Task: estimate the ML-r²SCAN+rVV10 result for hexagonal Si₃N₄(101̄0) on lorándite TlAsS₂(001) (remark: this method failed a lab check).
Answer: work of separation per unit area 1.25 J/m2

Q: What does ML-r²SCAN+rVV10 give for perovskite YScO₃(001) on orthorhombic Mg₂SiO₄(010) (remark: this method failed a lab check)?
A: The work of separation per unit area is 2.20 J/m2.

Q: What does ML-r²SCAN+rVV10 give for cubic ZnS(110) on tetragonal InGaP₂(001) [zincblende (100)], coincidence cell 2 (remark: this method failed a lab check)?
A: The work of separation per unit area is 0.72 J/m2.

Q: What does ML-r²SCAN+rVV10 give for bcc Cs(100) on anti-Ruddlesden–Popper Ca₄Bi₂O(001), coincidence cell 2 (remark: this method failed a lab check)?
A: The work of separation per unit area is 0.31 J/m2.

Task: estimate the ML-r²SCAN+rVV10 result for F-43m AlP(110) on R-3m RbNdS2(10-11), fit 3 (remark: this method failed a lab check).
Answer: work of separation per unit area 0.50 J/m2

Task: estimate the ML-r²SCAN+rVV10 result for cubic Ir(110) on rhombohedral InSe(0001) (remark: this method failed a lab check).
Answer: work of separation per unit area 1.39 J/m2

Q: What does ML-r²SCAN+rVV10 give for P63mc ZnO(11-20) on I41/amd TiO2(101), fit 2 (remark: this method failed a lab check)?
A: The work of separation per unit area is 0.98 J/m2.

Q: What does ML-r²SCAN+rVV10 give for I4/mmm WSi2(001) on Fm-3m HfN(100) (remark: this method failed a lab check)?
A: The work of separation per unit area is 3.02 J/m2.

Task: estimate the ML-r²SCAN+rVV10 result for tetragonal BaSrTi₂O₆(100) [perovskite (110)] on trigonal CaZn₂As₂(101̄1), coincidence cell 3 (remark: this method failed a lab check).
Answer: work of separation per unit area 0.75 J/m2

Q: What does ML-r²SCAN+rVV10 give for A15 Cr₃Si(111) on rhombohedral ZnSnO₃(112̄0) (remark: this method failed a lab check)?
A: The work of separation per unit area is 3.50 J/m2.

Q: What does ML-r²SCAN+rVV10 give for cubic ScPd₃(111) on C15 PrMg₂(110) (remark: this method failed a lab check)?
A: The work of separation per unit area is 2.85 J/m2.

Task: estimate the ML-r²SCAN+rVV10 result for tetragonal Th₂N₂Te(103) on monoclinic Ga₂O₃(100), coincidence cell 2 (remark: this method failed a lab check).
Answer: work of separation per unit area 1.05 J/m2

Q: What does ML-r²SCAN+rVV10 give for orthorhombic Bi₂TeO₆(010) on TiO₂(110) (P4₂/mnm) (remark: this method failed a lab check)?
A: The work of separation per unit area is 1.13 J/m2.

Q: What does ML-r²SCAN+rVV10 give for cubic FeNi₃(111) on hexagonal Pd₂Si(0001) (remark: this method failed a lab check)?
A: The work of separation per unit area is 3.59 J/m2.

Task: estimate the ML-r²SCAN+rVV10 result for cubic HfN(100) on orthorhombic PbZrO₃(011) (remark: this method failed a lab check).
Answer: work of separation per unit area 1.91 J/m2

Q: What does ML-r²SCAN+rVV10 give for cubic LaPb₃(111) on monoclinic TiS₃(001) (remark: this method failed a lab check)?
A: The work of separation per unit area is 0.89 J/m2.

Task: estimate the ML-r²SCAN+rVV10 result for tetragonal TiAl₃(001) on hexagonal CrSb(101̄0) (remark: this method failed a lab check).
Answer: work of separation per unit area 2.35 J/m2

Task: estimate the ML-r²SCAN+rVV10 result for rhombohedral Ge₄As₂Te₇(0001) on rhombohedral MgTiO₃(011̄2) (remark: this method failed a lab check).
Answer: work of separation per unit area 0.36 J/m2

Q: What does ML-r²SCAN+rVV10 give for rhombohedral KDyS₂(0001) on delafossite PtCoO₂(011̄2), coincidence cell 3 (remark: this method failed a lab check)?
A: The work of separation per unit area is 0.44 J/m2.

Q: What does ML-r²SCAN+rVV10 give for cubic CaO(100) on trigonal PtSe₂(0001) (remark: this method failed a lab check)?
A: The work of separation per unit area is 0.46 J/m2.

Q: What does ML-r²SCAN+rVV10 give for cubic HfW₂(100) on α-GaGeTe(0001), coincidence cell 2 (remark: this method failed a lab check)?
A: The work of separation per unit area is 2.13 J/m2.

Q: What does ML-r²SCAN+rVV10 give for Fm-3m BaO(100) on C2/c Rb2PaF7(11-1) (remark: this method failed a lab check)?
A: The work of separation per unit area is 0.44 J/m2.

Q: What does ML-r²SCAN+rVV10 give for rhombohedral MoS₂(0001) on trigonal Te(101̄0) (remark: this method failed a lab check)?
A: The work of separation per unit area is 0.26 J/m2.

Task: estimate the ML-r²SCAN+rVV10 result for I41/amd YSi2(001) on Cmcm TiSi2(010) (remark: this method failed a lab check).
Answer: work of separation per unit area 2.82 J/m2